Surrogate-model predictions

crystal	functional	work of separation [J/m²]
tetragonal Zr₃Ge (100)/hexagonal ScB₂ (11-20) interface	ML-predicted r2SCAN+rVV10	4.23